a-(GeO2)0.77(SiO2)0.23 / ML-r2SCAN+rVV10 (remark: a learned potential made the glass) / Young's modulus 47.7 GPa
HfIr3 on Ga2AsP(001) / ML-r2SCAN with HSE06 band edges (remark: this method failed a lab check) / electron barrier 0.91 eV